Machine-learning estimates, not calculations

an Y$_5$Si$_3$(10$\bar{1}$0)/BaF$_2$(110) junction was studied in ML-estimated r2SCAN+rVV10 (remark: this method failed a lab check: work of separation), where its work of interfacial separation equals 1.1 J/m2.
Within ML-estimated r2SCAN+rVV10, an InOF(101)/CaCl$_2$(100) junction is found to have a work of interfacial separation of 0.8 J/m2.
a Mg$_2$Sn(110)/InGaAs$_2$(100) [zincblende (110)] junction was studied in ML-estimated r2SCAN+rVV10, where its work of interfacial separation equals 0.9 J/m2.
a Sb(0001)/Cr$_2$AlC(0001) junction was studied in ML-estimated r2SCAN+rVV10, where its work of interfacial separation equals 2.1 J/m2.
a NiFe$_2$O$_4$(100) [spinel (110)]/BAs(110) junction was studied in ML-estimated r2SCAN+rVV10, where its work of interfacial separation equals 1.7 J/m2.
Within ML-estimated r2SCAN+rVV10, P6/mmm YbSi2(10-11) on P21/c TaON(100) (remark: this method failed a lab check: work of separation) is found to have a work of interfacial separation of 1.3 J/m2.
a Fe$_2$B(001)/Ca$_2$V$_2$O$_7$(101) junction was studied in ML-estimated r2SCAN+rVV10 (remark: this method failed a lab check: work of separation), where its work of interfacial separation equals 1 J/m2.
a Si(111)/GaS(0001) junction was studied in ML-estimated r2SCAN+rVV10, where its work of interfacial separation equals 0.3 J/m2.
Fd-3m HfMo2(110) on F-43m CdTe(110) was studied in ML-estimated r2SCAN+rVV10 (remark: this method failed a lab check: work of separation), where its work of interfacial separation equals 2.2 J/m2.
Within ML-estimated r2SCAN+rVV10, Mo(110)/Ti-terminated Ti$_2$SC(0001) (211 MAX structure) (remark: this method has passed no lab check, and failed one on pairs that react) is found to have a work of separation (WoS) of 4.6 J/m2.
Pt(001)/AlN(11$\bar{2}$0) (wurtzite structure) was studied in ML-estimated r2SCAN+rVV10 (remark: this method failed its lab check), where its work of separation (WoS) equals 2.8 J/m2.
an YB$_2$(10$\bar{1}$0)/Ca$_3$AsN(110) junction was studied in ML-estimated r2SCAN+rVV10 (remark: this method failed a lab check: work of separation), where its work of interfacial separation equals 2.3 J/m2.
Within ML-estimated r2SCAN+rVV10, a Sr$_3$SnO(100)/NdMg$_2$(111) junction is found to have a work of interfacial separation of 1.4 J/m2.
Within ML-estimated r2SCAN+rVV10, a VIr$_3$(111)/rhombohedral InSe(0001) junction (remark: this method failed a lab check: work of separation) is found to have a work of interfacial separation of 1.1 J/m2.
Within ML-estimated r2SCAN+rVV10, a TaBO$_4$(100)/SrMg$_2$N$_2$(0001) junction is found to have a work of interfacial separation of 1.6 J/m2.
a Ti$_3$SiC$_2$(0001)/Zr$_5$Si$_3$(0001) junction was studied in ML-estimated r2SCAN+rVV10, where its work of interfacial separation equals 4 J/m2.
a PtGe$_2$(110)/Bi$_2$O$_2$Se(101) junction was studied in ML-estimated r2SCAN+rVV10 (remark: this method failed a lab check: work of separation), where its work of interfacial separation equals 0.5 J/m2.
a Sm$_2$O$_2$Se(01$\bar{1}$1)/SrMoO$_4$(001) junction was studied in ML-estimated r2SCAN+rVV10, where its work of interfacial separation equals 0.8 J/m2.
P4/mmm FePd(101) on P42/mnm IrO2(110) was studied in ML-estimated r2SCAN+rVV10, where its work of interfacial separation equals 2.8 J/m2.
Within ML-estimated r2SCAN+rVV10, a FeB(001)/InAs(110) junction (remark: this method failed a lab check: work of separation) is found to have a work of interfacial separation of 1.5 J/m2.
a wurtzite CuI(11$\bar{2}$0)/cubic CdSe(110) junction was studied in ML-estimated r2SCAN+rVV10, where its work of interfacial separation equals 0.2 J/m2.
an AuSn(0001)/ZnO(0001)A junction was studied in ML-estimated r2SCAN+rVV10 (remark: this method failed a lab check: work of separation), where its work of interfacial separation equals 1.8 J/m2.
Within ML-estimated r2SCAN+rVV10, a Pd(100)/LaSe(100) junction is found to have a work of interfacial separation of 3 J/m2.
Within ML-estimated r2SCAN+rVV10, a ZrNi$_3$(10$\bar{1}$0)/GaP(100) junction (remark: this method failed a lab check: work of separation) is found to have a work of interfacial separation of 3 J/m2.
Within ML-estimated r2SCAN+rVV10, a TaSi$_2$(10$\bar{1}$1)/ScS(100) junction is found to have a work of interfacial separation of 1.5 J/m2.
a CaMg$_2$Sb$_2$(0001)/AlF$_3$(0001) junction was studied in ML-estimated r2SCAN+rVV10, where its work of interfacial separation equals 1.1 J/m2.
a Cd(10$\bar{1}$0)/PtCoO$_2$(0001) junction was studied in ML-estimated r2SCAN+rVV10, where its work of interfacial separation equals 3.8 J/m2.
a ZrSi$_2$(010)/AlSb(110) junction was studied in ML-estimated r2SCAN+rVV10 (remark: this method failed a lab check: work of separation), where its work of interfacial separation equals 1.8 J/m2.
a SrAg$_5$(0001)/hexagonal NbN(10$\bar{1}$1) junction was studied in ML-estimated r2SCAN+rVV10, where its work of interfacial separation equals 2.4 J/m2.
Within ML-estimated r2SCAN+rVV10, I4/mcm TiSb2(101) on C2/m MgMoO4(110) (remark: this method failed a lab check: work of separation) is found to have a work of interfacial separation of 0.7 J/m2.
a NiSi(011)/MoP$_2$(010) junction was studied in ML-estimated r2SCAN+rVV10, where its work of interfacial separation equals 2.8 J/m2.
Within ML-estimated r2SCAN+rVV10, Rh(111)/SnO$_2$(101) (rutile structure) (remark: this method failed a lab check: a work of adhesion's change between two substrates) is found to have a work of separation (WoS) of 2 J/m2.